Task: estimate the ML-r²SCAN+rVV10 with HSE06 band edges result for orthorhombic Ge₂ON₂ (100) with a face-centered cubic Pd (100) overlayer (remark: this method failed a lab check).
Answer: n-type Schottky barrier 2.37 eV

Task: estimate the ML-r²SCAN+rVV10 with HSE06 band edges result for pyrite-type PtAs₂ (100) with a hexagonal Zr₃Al₃C₅ (0001) overlayer (remark: this method failed a lab check).
Answer: n-type Schottky barrier 0.38 eV

Task: estimate the ML-r²SCAN+rVV10 with HSE06 band edges result for monoclinic YTaO₄ (010) with a cubic ZrN (100) overlayer (remark: this method failed a lab check).
Answer: n-type Schottky barrier 0.56 eV

Q: What does ML-r²SCAN+rVV10 with HSE06 band edges give for rhombohedral LiNbO₃ (112̄0) with a hexagonal LiPd (101̄1) overlayer (remark: this method failed a lab check)?
A: The n-type Schottky barrier is 0.64 eV.

Q: What does ML-r²SCAN+rVV10 with HSE06 band edges give for cubic Cs₂PbCl₆ (100) with a face-centered cubic Pt (100) overlayer (remark: this method failed a lab check)?
A: The n-type Schottky barrier is 0.42 eV.

Q: What does ML-r²SCAN+rVV10 with HSE06 band edges give for P4/mbm Hf3Si2(100) on P312 SrGeTeO6(11-20) (remark: this method failed a lab check)?
A: The n-type Schottky barrier is 0.78 eV.

Q: What does ML-r²SCAN+rVV10 with HSE06 band edges give for trigonal Cs₂PtC₂ (112̄0) with a hexagonal ScB₂ (0001) overlayer (remark: this method failed a lab check)?
A: The n-type Schottky barrier is 1.12 eV.

Task: estimate the ML-r²SCAN+rVV10 with HSE06 band edges result for rhombohedral ZnCO₃ (101̄4) with a tetragonal Ti₅Se₄ (110) overlayer (remark: this method failed a lab check).
Answer: n-type Schottky barrier 1.55 eV

Q: What does ML-r²SCAN+rVV10 with HSE06 band edges give for monoclinic ScAl₃N₄ (010) [wurtzite (11-20)] with a monoclinic TaSe₃ (101̄) overlayer (remark: this method failed a lab check)?
A: The n-type Schottky barrier is 3.49 eV.

Task: estimate the ML-r²SCAN+rVV10 with HSE06 band edges result for P63mc MoN(10-10) on C2/c MgGeO3(110), fit 2 (remark: this method failed a lab check).
Answer: n-type Schottky barrier 0.34 eV

Task: estimate the ML-r²SCAN+rVV10 with HSE06 band edges result for α-GaGeTe (0001) with a tetragonal Mo₅Si₃ (110) overlayer (remark: this method failed a lab check).
Answer: n-type Schottky barrier 0.42 eV

Q: What does ML-r²SCAN+rVV10 with HSE06 band edges give for rhombohedral Bi₂GeTe₄ (0001) with a hexagonal Co (0001) overlayer (remark: this method failed a lab check)?
A: The n-type Schottky barrier is -0.51 eV.

Q: What does ML-r²SCAN+rVV10 with HSE06 band edges give for Pm-3m CoGa(110) on Pnnm OsSb2(101) (remark: this method failed a lab check)?
A: The n-type Schottky barrier is 0.41 eV.

Q: What does ML-r²SCAN+rVV10 with HSE06 band edges give for tetragonal InGaSb₂ (100) [zincblende (110)] with a tetragonal WSi₂ (101) overlayer (remark: this method failed a lab check)?
A: The n-type Schottky barrier is -0.24 eV.

Q: What does ML-r²SCAN+rVV10 with HSE06 band edges give for rhombohedral NiTiO₃ (101̄1) with an orthorhombic Nb₂C (100) overlayer (remark: this method failed a lab check)?
A: The n-type Schottky barrier is 0.98 eV.

Q: What does ML-r²SCAN+rVV10 with HSE06 band edges give for tetragonal BaTiO₃ (100) with a face-centered cubic Pt (111) overlayer (remark: this method failed a lab check)?
A: The n-type Schottky barrier is 0.60 eV.